Values estimated by a neural network for known or invented materials

We ran ML-r2SCAN meta-GGA on SrRuAg2In4 (R-3m) and found that its bare plasma frequency ω_pl is 4.13 eV. We ran ML-r2SCAN+rVV10 on amorphous Ge35S28Te37 (remark: a learned potential made the glass) and found that its per-atom formation energy is -0.08 eV per atom. We ran ML-r2SCAN+rVV10 on AgInS₂(101) grown on WSe₂(0001) (remark: this method failed a lab check) and found that its work of separation (WoS) is 0.26 J/m^2. We ran ML-r2SCAN meta-GGA on LiCa₃P₃PdO₁₂ (R3m, no. 160) and found that its G-modulus is 36.1 GPa. When Ca₃Zr₃SnCl₁₂F₂ (C2/c, no. 15) is calculated with ML-HSE06 hybrid DFT, the predicted bandgap energy is 2.06 eV. When TiN(001)/KTaO₃(110) is calculated with ML-r2SCAN+rVV10 with HSE06 band edges, the n-type Schottky barrier is -0.65 eV. When vanadium on the Mo site in molybdenum diselenide (P6̄m2, no. 187) is calculated with ML-DD-RSH-CAM (remark: further charges may be stable), the transition level ε(0/−1) measured from the VBM is 0.22 eV. When NdAl₃(YO₃)₄ (P1̄, no. 2) is calculated with ML-r2SCAN meta-GGA, the hole effective mass m_h* is 2.52 m0. When cobalt antimony sulfide (Pca2₁, no. 29) (at 300 K) is calculated with ML-r2SCAN meta-GGA, the phonon thermal conductivity of the isotopically pure crystal is 15.9 W m-1 K-1. We ran ML-r2SCAN+rVV10 on Se and K on each other's sites in K2Zn3Se4 (P-4m2) (charge: 0) and found that its site-exchange energy for two neighboring atoms is 3.78 eV. We ran ML-r2SCAN meta-GGA on Ba₃ZnRu₄O₁₄ (barium zinc ruthenium oxide) (C2, no. 5) and found that its bulk modulus is 107 GPa. When iodine in ruthenium at 550 K is calculated with ML-r2SCAN meta-GGA, the ΔG_seg at grain boundaries is -1.45 eV. When InBa2F7 (P21/c) is calculated with ML-HSE06 hybrid DFT, the predicted bandgap energy is 7.57 eV. We ran ML-r2SCAN meta-GGA on the (221) surface of La2MgVN (P4/mmm) and found that its E_vac − E_F is 2.76 eV. When migration of the N vacancy in Sc₃PbN (scandium lead nitride) (Pm3̄m, no. 221) (path: the easiest) is calculated with ML-r2SCAN on a learned potential's paths, the migration energy barrier is 3.58 eV. When the (111) surface of SrBeV2S7 (Pnma) (from the bulk band edges) is calculated with ML-r2SCAN meta-GGA, the ionization potential is 6.17 eV. When Dy4Te3S (Cmmm) is calculated with ML-HSE06 hybrid DFT (remark: 4f levels left out), the predicted bandgap energy is 0.00 eV. We ran ML-r2SCAN+rVV10 with HSE06 band edges on Y₃Ge₄(001) deposited on InSe(0001) [P6̄m2] (remark: this method failed a lab check) and found that its n-type Schottky barrier is 0.25 eV. We ran ML-HSE06 hybrid DFT on the (210) face of CdTc₂Pb₂O₇ (cadmium technetium lead oxide) (Pna2₁, no. 33) (from the bulk band edges) and found that its ionization potential is 5.40 eV. We ran ML-HSE06 + SOC on the junction between GaP and Al₀.₅Ga₀.₅As₀.₀₆₂₅P₀.₉₃₇₅ (substrate: In₀.₀₆₂₅Ga₀.₉₃₇₅P(001)) (remark: this method failed a lab check) and found that its ΔE_c (second layer relative to the first layer) is -0.26 eV. We ran ML-r2SCAN with hybrid band edges on amorphous Ta0.9Hf0.1O2.45 on Si (remark: a learned potential made the glass; this method failed a lab check) and found that its ΔE_c (insulator relative to the semiconductor) is 0.67 eV. When the (311) face of intermetallic Nb₂CrRu (Fm3̄m, no. 225) is calculated with ML-r2SCAN meta-GGA, the E_vac − E_F is 3.73 eV. We ran ML-r2SCAN+rVV10 on a-Ti₀.₄₃Nb₀.₃₁La₀.₂₆O₂.₀₂ (remark: a learned potential made the glass) and found that its elastic modulus (E) is 93 GPa. When Al₂VO₄(LuO₃) (P2₁/c, no. 14) is calculated with ML-r2SCAN+rVV10, the hole effective mass m_h* is 5.3 m0. We ran ML-r2SCAN meta-GGA on the (141) surface of Rb2TeF8 (Imm2) and found that its γ_surf is 0.11 J/m^2. When a-S₀.₇₃Ge₀.₁₈Si₀.₀₉ is calculated with ML-HSE06 hybrid DFT (remark: a learned potential made the glass), the predicted gap without tail states is 3.25 eV. When intermetallic CaZrBi₂ (R3̄m, no. 166) is calculated with ML-HSE06 hybrid DFT, the predicted bandgap energy is 0.00 eV. When Ba₂TiVO₆ (barium titanium vanadium oxide) (I4/mmm, no. 139) is calculated with ML-r2SCAN+U, the enthalpy of formation is -3.15 eV per atom. When bromine in platinum at 650 K is calculated with ML-r2SCAN meta-GGA, the ΔG_seg at grain boundaries is -0.98 eV. When Zr₄C₃N (R3̄m, no. 166) is calculated with ML-r2SCAN, from the Fermi surface, the mean intraband plasma frequency is 4.43 eV. When Ca₃Ta₄Ti₃Te₃O₂₈ (P1, no. 1) is calculated with ML-r2SCAN meta-GGA, the hole effective mass m_h* is 7.2 m0. When RbRh(TeO₄)₂ (R3̄, no. 148) is calculated with ML-HSE06 hybrid DFT, the predicted bandgap energy is 2.79 eV.